ML-RPBE gives the (012) surface of monoclinic Y3HfN2 in No. 11 a nitrogen adsorption energy calculated with the RPBE functional of -2.87 eV.
ML-BEEF-vdW, on RPBE's structures predicts that the (001) surface of monoclinic Pt2Mn2La2C in No. 12 has a BEEF-vdW nitrogen adsorption energy E_ads of -0.59 eV.
ML-RPBE gives the (010) surface of BiCu3S4 in Pmn21 an oxygen adsorption energy calculated with the RPBE functional of 1.86 eV.
ML-BEEF-vdW, on RPBE's structures predicts that the (01-15) surface of rhombohedral Zr3Hf6N in No. 166 has a BEEF-vdW hydrogen adsorption energy E_ads of -1.15 eV.
ML-RPBE gives the (001) surface of tetragonal Bi2Rh2Pr in No. 139 a carbon adsorption energy calculated with the RPBE functional of 3.51 eV.
ML-RPBE gives the (0001) surface of hexagonal WTi35 in No. 187 a hydrogen adsorption energy calculated with the RPBE functional of -1.04 eV.
ML-RPBE gives the (110) surface of cubic InPtMg in No. 216 a RPBE adsorption energy of CO of -0.97 eV.
ML-BEEF-vdW, on RPBE's structures gives the (112) surface of orthorhombic SnPdGa2 in No. 71 a BEEF-vdW carbon adsorption energy E_ads of 3.82 eV.
ML-RPBE gives the (11-21) surface of Ta4Mn3 in P6/mmm a RPBE adsorption energy of OH of -1.76 eV.
an ML model of the study of adsorption in HSE06+D4 (starting from r2SCAN's structures) gives the (11-1) surface of monoclinic PdLi4GeO6 in No. 5 an adsorption energy E_ads of OH calculated using HSE06 with the D4 dispersion correction of 0.77 eV.
ML-RPBE predicts that the (001) surface of orthorhombic PtYO3 in No. 62 has a nitrogen adsorption energy calculated with the RPBE functional of 1.37 eV.
ML-DFT (r2SCAN) gives the (11-20) surface of rhombohedral Mo6ErSb8 in No. 148 a r²SCAN ΔE_ads(O) of -0.81 eV.
ML-RPBE gives the (10-11) surface of hexagonal Sn2ZnCo3 in No. 191 a hydrogen adsorption energy calculated with the RPBE functional of -0.45 eV.
ML-RPBE predicts that the (210) surface of tetragonal MnV3Si13Mo4Ir in No. 127 has a chlorine adsorption energy calculated with the RPBE functional of -1.19 eV.
ML-RPBE gives the (0001) surface of rhombohedral RuBi2Te4 in No. 166 a RPBE adsorption energy of CO of -0.10 eV.
ML-RPBE gives the (131) surface of monoclinic Nb2Se in No. 12 a hydrogen adsorption energy calculated with the RPBE functional of -0.17 eV.